formula  symmetry  system  theory  remark  ionisation energy [eV]
Sm$_{2}$Si$_{2}$O$_{7}$(1 0 1) surface  No. 96  -  ML-r2SCAN+rVV10  4f levels left out  6.3
Eu$_{2}$O$_{2}$(CO$_{3}$)  No. 60  (1 0 0)-oriented surface  ML-r²SCAN  -  5.9
ZnIn$_{2}$Te$_{2}$S$_{2}$(1 0 $\bar{1}$) surface  No. 1  -  ML-r2SCAN+rVV10  -  5.8
CuHfF$_{6}$(0 1 0) surface  No. 2  -  ML-r2SCAN+rVV10  -  8.1
Tb$_{2}$SeS$_{2}$(0 1 1) surface  No. 71  -  ML-r²SCAN  4f levels left out  6.2
CaAl$_{2}$ThO$_{6}$(11$\bar{2}$3) surface  No. 160  -  ML-r²SCAN  -  6.1
ullmannite-type BiIrSe(1 0 0) surface  -  -  ML-r²SCAN  -  4.8
LiLaGeO$_{4}$(3 1 1) surface  No. 60  -  ML-r²SCAN  -  6.1
Cs$_{2}$TeS$_{3}$(0 0 1) surface  No. 14  -  ML-r2SCAN+rVV10  -  4.7
Na$_{2}$CuFeO$_{4}$(1 0 $\bar{1}$) surface  No. 10  -  ML-r²SCAN  -  4.4
Y$_{4}$HgSe$_{2}$S$_{5}$(0 1 1) surface  No. 14  -  ML-r2SCAN+rVV10  -  5.9
Ti3Sn2O10  R3  (11-20) surface  ML-r2SCAN+D4  -  7.8
BiPaCl$_{8}$(2 0 1) surface  No. 62  -  ML-r²SCAN  -  8.1
ZnAlF$_{5}$(1 1 0) surface  No. 15  -  ML-r2SCAN+U  -  9.7
Cd$_{3}$HgGeS$_{5}$(1 2 1) surface  No. 83  -  ML-r2SCAN+rVV10  -  5.7
Pb$_{4}$MgS$_{5}$(0 0 1) surface  No. 87  -  ML-r²SCAN  -  4.6
Tl$_{3}$Ag$_{3}$W$_{3}$O$_{11}$(10$\bar{1}$7) surface  No. 166  -  ML-r2SCAN+rVV10  -  5.3
Ba$_{2}$PtSnO$_{6}$(2 1 1) surface  No. 225  -  ML-r2SCAN+U  -  5.1
Ti$_{9}$SnO$_{20}$(1 1 $\bar{2}$) surface  No. 12  -  ML-r²SCAN  -  7.6
Ca$_{4}$Sb$_{3}$As(1 0 $\bar{1}$) surface  No. 4  -  ML-r2SCAN+rVV10  -  3.7
monoclinic YbO(OH)  -  (1 0 $\bar{1}$)-oriented surface  ML-r²SCAN  -  4.9
ZnSe$_{2}$O$_{7}$(1 1 $\bar{1}$) surface  No. 15  -  ML-r2SCAN+U+rVV10  -  8.8
BiTeI(2 0 $\bar{1}$) surface  No. 12  -  ML-r2SCAN+D4  -  5.9
CaBi$_{2}$O$_{2}$N$_{2}$(1 0 0) surface  No. 60  -  ML-r²SCAN  -  4.4